Calculated results with some random noise added

monoclinic HfO2 [P21/c], one Zr atom in place of a host Hf atom and Sr on the Hf sublattice on neighbouring sites; approximate HSE06 (remark: the host may rearrange around Sr_Hf–Zr_Hf(+1)); location of ε(+1/0) above the valence band edge 0.72 eV
β-Si3N4, single Ti atom replacing Si next to a single H interstitial; approximate HSE06; fixed-charge binding energy for Ti_Si(-1) + H_i(+1) → Ti_Si–H_i(0) 0.99 eV
YF3, +2 state of Mg in interstitial configuration, orthorhombic; approximate r2SCAN; hopping barrier for long-range diffusion (along [0 1 0]) 1.7 eV
bixbyite In2O3, N_O-W_In pair; approximate HSE06; energy gain upon N_O(+1) + W_In(+3) → N_O–W_In(+4) -0.59 eV
zinc-blende SiGe, nearest-neighbor pair of a V_Si vacancy and P at a Si site, an ordered alloy; approximate HSE06 (remark: P_Si–v_Si(-2) can rearrange into a lower defect; P_Si–v_Si can rearrange into a lower defect; P_Si(+1) can rearrange into a lower defect); binding energy of the complex formed via P_Si(+1) + v_Si(-3) → P_Si–v_Si(-2) 1.15 eV
hafnon, HfSiO4, P_Si-V_Si complex; approximate HSE06 (remark: P_Si–v_Si can rearrange into a lower defect; v_Si can rearrange into a lower defect); energy released by the reaction P_Si(+1) + v_Si(-1) → P_Si–v_Si(0) 0.38 eV
zircon-type ZrSiO4, La on Zr's site; approximate HSE06; 0/-1 charge-state transition energy above the VBM 0.95 eV
bixbyite Y2O3, 1NN complex of a single O interstitial with the Si_Y substitutional defect; approximate HSE06 (remark: the host may rearrange around Si_Y–O_i(+3)); transition level below conduction band (+3/+1) 5.24 eV
Sc2O3, interstitial H atoms carrying total charge -1, bixbyite; approximate r2SCAN; energy barrier for diffusion (excluding formation) (in all three dimensions) 2.23 eV
β-Ga2O3 [C2/m], Fe_Ga-In_Ga pair; approximate HSE06; binding energy (attraction positive) for Fe_Ga(0) + In_Ga(0) → Fe_Ga–In_Ga(0) 0.53 eV
monoclinic ZrO2, Ga_Zr substitution paired with N replacing an O atom; approximate HSE06; +2/-2 level relative to the VBM 2.7 eV
Hf0.5Zr0.5O2 in hafnia's polar orthorhombic form, with Hf and Zr in alternate (001) planes, H_i-O_i complex; approximate HSE06; thermodynamic charge transition level (+1/-1) from the valence band 2.11 eV
Al2O3, interstitially diffusing Zn, q = +2, θ-phase; approximate r2SCAN; migration energy (along [0 1 0]) 0.61 eV
fluorite CaF2, 1NN complex of a single F interstitial with the H interstitial; approximate HSE06; ε(+1/0) referenced to the valence band edge 0.26 eV
anatase TiO2, Y_Ti-Y_Ti complex; approximate HSE06 (remark: the host may rearrange around Y_Ti–Y_Ti(+2); the host may rearrange around Y_Ti(+1)); association energy for Y_Ti(+1) + Y_Ti(+1) → Y_Ti–Y_Ti(+2) 0.09 eV
4H-SiC, nearest-neighbor pair of Cl on the C site and B replacing a Si atom; approximate HSE06; transition level above valence band (+2/+1) 2.85 eV
fcc Ir, Al on Ir moving with a neighbouring V_Ir; approximate r2SCAN; hopping barrier for long-range diffusion (in all three dimensions) 2.28 eV
wurtzite AlN, arsenic substituting for nitrogen; approximate HSE06 (remark: As_N can rearrange into a lower defect); +2/+1 level, VBM-referenced 1.15 eV
ZnSe [F-43m], -2 state of Be_Zn + V_Zn complex, zinc-blende; approximate HSE06; migration barrier (in all three dimensions) 1.36 eV
diamond cubic Si, Sb_Si-Zn_Si pair; approximate HSE06; binding energy (Fermi level at the valence band's top) 0.74 eV
h-BN, N monovacancy and one H atom in an interstitial position on neighbouring sites; approximate HSE06; binding energy when E_F lies at mid-gap 2.72 eV
zinc-blende CdTe, Ga_Cd-H_i complex; approximate HSE06; binding energy for Ga_Cd(+1) + H_i(+1) → Ga_Cd–H_i(+2) -0.05 eV
cubic diamond (C), B on C's site next to N on C's site; approximate HSE06; transition level above valence band (0/-1) 4.45 eV
GaAs, Cl_int [+1], zinc-blende; approximate r2SCAN; migration barrier (in all three dimensions) 1.28 eV